Surrogate-model predictions

cubic YB₁₂(111)/cubic YPt₂(111) by estimated r²SCAN+rVV10 => work of separation 5.23 J/m2